Calculated results with some random noise added

| Formula | Space group | Case | Method | Remark | Result |
|---|---|---|---|---|---|
| polar orthorhombic hafnia | - | migration of the Cu interstitial, q=+2, unpaired electrons: 1 | approximate r²SCAN | - | ΔEm ([0 0 1] direction) 2.04 eV |
| zinc-blende gallium antimonide | - | migration of the N interstitial, q=0, unpaired electrons: 1 | approximate r²SCAN | The search reached its limit of time before it had tried every likely hop, so a lower path is likelier than usual; The final single points moved r2SCAN's barrier by +0.23 eV, so it depends on the k-points, or on which electronic state a run finds | Em (3D) 0.63 eV |
| rutile germania | - | migration of the Co interstitial, q=+2, unpaired electrons: 1 | approximate HSE06 | By the program's test, r2SCAN's top is a crossing of two electronic states, and not a smooth saddle; If the spin changes on the way, to 3 unpaired electrons, the barrier in r2SCAN could be as low as 0.66 eV; If the spin changes on the way, to 3 unpaired electrons, the barrier in HSE06 could be as low as 0.41 eV | ΔEm ([0 0 1] direction) 1.56 eV |
| hexagonal lanthana | - | migration of the Si interstitial, q=+4 | approximate r²SCAN | The lowest form's or the saddle's largest moves, in the smaller cell and then in HSE06, add up to over 0.8 Å, so HSE06's value is less sure | E_mig within the (0 0 1) plane 2.25 eV |
| ordered crystalline IGZO | - | migration of the Co interstitial, q=+2, unpaired electrons: 3 | approximate r²SCAN | - | ΔEm ([0 1 0] direction) 0.56 eV |
| diamond-cubic germanium | - | vacancy-assisted diffusion of substitutional Sn on Ge sites, q=-1, unpaired electrons: 1 | approximate HSE06 | At the lowest form or the saddle a carrier is only weakly bound, and spreads over much of the supercell; The program warned of excitonic_instability at the lowest form or on the highest hop, so an electronic state may not be the lowest | Em (3D) 0.7 eV |
| bulk 2H-tungsten diselenide | - | migration of the Hf interstitial, q=+2, unpaired electrons: 2 | approximate r²SCAN | r2SCAN's barrier changed by -0.15 eV from the smaller supercell to the larger, so it may not be converged in the cell's size | E_mig within the (0 0 1) plane 1.12 eV |
| diamond-cubic carbon | - | migration of the Sn interstitial, q=0, unpaired electrons: 2 | approximate r²SCAN | If the spin changes on the way, to 0 unpaired electrons, the barrier in r2SCAN could be as low as 5.76 eV; If the spin changes on the way, to 0 unpaired electrons, the barrier in HSE06 could be as low as 5.79 eV; In r2SCAN, in the smaller cell, this record's own spin lies at only 5.92 eV at the highest saddle of the path with 0 unpaired electrons | Em (3D) 7.22 eV |
| zinc-blende boron arsenide | - | migration of the Sn interstitial, q=+2 | approximate r²SCAN | r2SCAN's barrier changed by +1.13 eV from the smaller supercell to the larger, so it may not be converged in the cell's size; In r2SCAN the search met a form with two or more host atoms on other elements' sites, 2.9 eV under the path's top | Em (3D) 2.91 eV |
| orthorhombic disilicon dinitride oxide | - | migration of the P interstitial, q=+1 | approximate HSE06 | - | ΔEm ([0 0 1] direction) 0.72 eV |
| orthorhombic nickel monosilicide | - | migration of the N interstitial | approximate r²SCAN | - | ΔEm ([1 0 0] direction) 0.6 eV |
| hexagonal boron nitride | - | vacancy-assisted diffusion of substitutional As on N sites, q=+1 | approximate r²SCAN | - | E_mig within the (0 0 1) plane 5.18 eV |
| β-gallium(III) oxide | - | migration of the Zn interstitial, q=+2 | approximate r²SCAN | - | ΔEm ([0 1 0] direction) 0.23 eV |
| HfSiO4 | I41/amd | Ge migration by the interstitial mechanism, zircon-type, charge 0 | approximate HSE06 | The lowest form's or the saddle's largest moves, in the smaller cell and then in HSE06, add up to over 0.8 Å, so HSE06's value is less sure | ΔEm ([0 0 1] direction) 0.41 eV |
| 3C-silicon carbide | - | migration of the Pt interstitial, q=+2 | approximate HSE06 | - | Em (3D) 2.59 eV |
| rock-salt magnesium oxide | - | migration of the Zr interstitial, q=+2, unpaired electrons: 2 | approximate r²SCAN | In r2SCAN a form with the displaced host atom further from the guest, or the host further rearranged, lies up to 0.6 eV below the lowest compact form; If the spin changes on the way, to 0 unpaired electrons, the barrier in r2SCAN could be as low as 0.55 eV; If the spin changes on the way, to 0 unpaired electrons, the barrier in HSE06 could be as low as 0.45 eV | Em (3D) 1.43 eV |
| fcc iridium | - | migration of the F interstitial | approximate r²SCAN | - | Em (3D) 1.53 eV |
| ordered ferroelectric Hf0.5Zr0.5O2 | - | migration of the Ti interstitial, q=+4 | approximate r²SCAN | The lowest form's or the saddle's largest moves, in the smaller cell and then in HSE06, add up to over 0.8 Å, so HSE06's value is less sure | ΔEm ([1 0 0] direction) 2.52 eV |
| zinc-blende ZnTe | - | migration of the B interstitial, q=-1 | approximate r²SCAN | - | Em (3D) 0.86 eV |
| zircon-type ZrSiO4 | - | migration of the Sn interstitial, q=+4 | approximate HSE06 | In r2SCAN a form with the displaced host atom further from the guest, or the host further rearranged, lies up to 0.6 eV below the lowest compact form | ΔEm ([0 0 1] direction) 0.56 eV |
| bixbyite indium(III) oxide | - | migration of the F interstitial, q=-1 | approximate r²SCAN | - | Em (3D) 1.57 eV |
| bixbyite yttria | - | migration of the Ti interstitial, q=+2, unpaired electrons: 2 | approximate r²SCAN | - | Em (3D) 2.22 eV |
| fluorite-type calcium fluoride | - | migration of the H interstitial, q=-1 | approximate r²SCAN | - | Em (3D) 0.74 eV |
| anatase titanium dioxide | - | migration of the Cu interstitial, q=+2, unpaired electrons: 1 | approximate r²SCAN | - | Em (3D) 1.42 eV |
| LiTaO3 | R3c | Ca migration by the interstitial mechanism, rhombohedral, charge +2 | approximate HSE06 | In r2SCAN the search met a form with two or more host atoms on other elements' sites, 3.2 eV under the path's top | Em (3D) 4.79 eV |
| tetragonal tin monoxide | - | migration of the Be interstitial, q=+2 | approximate r²SCAN | - | E_mig within the (0 0 1) plane 0.8 eV |
| rutile tin dioxide | - | vacancy-assisted diffusion of substitutional La on Sn sites, q=-5 | approximate HSE06 | The guest and the vacancy have formal charges of one sign, so they may repel, and be kept together only by the definition | ΔEm ([0 0 1] direction) 3.52 eV |
| wurtzite zinc oxide | - | migration of the Al interstitial, q=+3 | approximate r²SCAN | In r2SCAN a form with the displaced host atom further from the guest, or the host further rearranged, lies up to 0.3 eV below the lowest compact form | E_mig within the (0 0 1) plane 1.08 eV |
| zinc-blende gallium phosphide | - | migration of the Br interstitial, q=+1 | approximate r²SCAN | - | Em (3D) 1.48 eV |
| zinc-blende ZnS | - | vacancy-assisted diffusion of substitutional Ga on Zn sites, q=-1 | approximate HSE06 | - | Em (3D) 1.79 eV |
| wurtzite beryllium oxide | - | migration of the Au interstitial, q=-1 | approximate r²SCAN | In r2SCAN a form with the displaced host atom further from the guest, or the host further rearranged, lies up to 0.3 eV below the lowest compact form | E_mig within the (0 0 1) plane 1.64 eV |
| fcc platinum | - | vacancy-assisted diffusion of substitutional Cu on Pt sites | approximate r²SCAN | - | Em (3D) 0.94 eV |